CuZn(SO4)2 (space group C2/m) / ML-r2SCAN / m_e*: 12.5 m0
ZnGe4V2O12 (space group P1) / ML-r²SCAN+U / m_e*: 14.9 m0
CsKGeTe3 (space group C2/m) / ML-r²SCAN+rVV10 / m_e*: 0.72 m0
Fr2CoCl5 (space group Imm2) / ML-r²SCAN+U+rVV10 / m_e*: 25.7 m0
Ba7Sb4O (space group C2/m) / ML-r²SCAN+rVV10 / m_e*: 0.86 m0
C17H13Cl2NO4 (space group P-1) / ML-r2SCAN / m_e*: 9.4 m0
BaCeSc2Cu2O8 (space group P21/m) / ML-r²SCAN+U / m_e*: 11.1 m0
C12H21F2NO3S (space group P21) / ML-r²SCAN+rVV10 / m_e*: 7.3 m0
Na2(H2SeO3)(SeO4)·H2O (space group Cmc21) / ML-r2SCAN / m_e*: 2.16 m0
C22H24S2 (space group P-1) / ML-r²SCAN+rVV10 / m_e*: 3.9 m0
ZnCoO(PO4) (space group P-1) / ML-r2SCAN / m_e*: 6.6 m0
Sr2MgMoO6 (space group C2/m) / ML-r2SCAN / m_e*: 1.35 m0
Rb2CuBi (space group Cmcm) / ML-r²SCAN+rVV10 / m_e*: 0.32 m0
NaSr2InI6 (space group R3) / ML-r²SCAN+rVV10 / m_e*: 0.98 m0
K2SO3 (space group P-3m1) / ML-r2SCAN / m_e*: 2.06 m0
C6H6Cl2OSe2 (space group P21) / ML-r²SCAN+rVV10 / m_e*: 3.8 m0